Machine-learning estimates, not calculations

formula & symmetry & system & theory & result \\
\hline
4H-SiC & - & Ta_C bound to a nearest-neighbour C vacancy in charge state +2 & ML-r2SCAN & activation energy for migration 5.06 eV \\
diamond & - & O_C bound to a nearest-neighbour C vacancy carrying total charge -1 & ML-predicted r2SCAN & activation energy for migration 5.46 eV \\
ZrO2 & - & C(O) diffusing via V(O) with charge -2, monoclinic & ML-predicted r2SCAN & hopping barrier for long-range diffusion 2.97 eV \\
In2O3 & Ia-3 & Co migration by the interstitial mechanism, bixbyite, charge +1 & ML-estimated HSE06 & migration barrier 1.03 eV \\